Approximate values from a learned model for known or invented materials (not calculations).

β-Al0.75In0.5Ga0.75O3/β-Al0.75In0.25GaO3 on β-Ga2O3(001); an ML model of a dielectric-dependent hybrid + SOC (remark: this method failed a lab check); conduction band lineup (β-Al0.75In0.25GaO3 measured from β-Al0.75In0.5Ga0.75O3): 0.4 eV
PdFeOTe [P4/nmm], (103)-oriented surface; an ML model of the study of adsorption in HSE06 (starting from r2SCAN's structures); energy of adsorption of COOH from the Heyd–Scuseria–Ernzerhof (HSE06) functional: -0.7 eV